Calculated results with some random noise added

| crystal | system | functional | remark | result |
|---|---|---|---|---|
| beta-gallium sesquioxide | complex formed by substitutional Ge on the Ga site and a Ga-site vacancy (GeGa–VGa) | approximate HSE06 hybrid DFT | - | (0/2−) CTL below the CBM 2.8 eV |
| diamond cubic elemental silicon | complex formed by As on a lattice site and Zn on a lattice site (AsSi–ZnSi) | approximate HSE06 hybrid DFT | - | (+/0) CTL below the CBM 1.31 eV |
| w-aluminium nitride | complex formed by substitutional Ge on the Al site and substitutional Mg on the Al site (GeAl–MgAl) | approximate HSE06 hybrid DFT | - | (0/2−) CTL below the CBM 0.9 eV |
| alpha-quartz germanium(IV) oxide | complex formed by substitutional Si on the Ge site and a Ge-site vacancy (SiGe–VGe) | approximate HSE06 hybrid DFT | the host may rearrange around Si_Ge–v_Ge(-2); Si_Ge–v_Ge(-4) may not be converged; Si_Ge–v_Ge can rearrange into a lower defect | (2−/4−) CTL below the CBM 0.92 eV |